Estimated by a model fitted to DFT

ML-estimated r2SCAN+rVV10 run on fluorite-type PtIn₂(111)/bcc Li(110) finished: work of separation = 1.8 J/m²
ML-estimated r2SCAN+rVV10 run on tetragonal Sn(110)/hexagonal NiSb(0001) finished: work of separation = 2.6 J/m²
ML-estimated r2SCAN+rVV10 run on cubic BaMoO₃(100)/cubic Yb(100) finished: work of separation = 2.2 J/m²
ML-estimated r2SCAN+rVV10 run on R-3m B6O(10-11) on P41212 MgAs4(100) finished: work of separation = 1.9 J/m²
ML-estimated r2SCAN+rVV10 run on Pm-3m LaPb3(100) on R-3m BaGeF6(10-10) (remark: this method failed a lab check: work of separation) finished: work of separation = 0.7 J/m²
ML-estimated r2SCAN+rVV10 run on cubic K₂Se(110)/tetragonal Si₃Ge(112) [diamond structure (110)] finished: work of separation = 0.9 J/m²
ML-estimated r2SCAN+rVV10 run on rutile RuO₂(100)/fcc Al(110) finished: work of separation = 5.5 J/m²
ML-estimated r2SCAN+rVV10 run on C15 YPt₂(110)/rhombohedral Ni₃C(10-14) finished: work of separation = 3.9 J/m²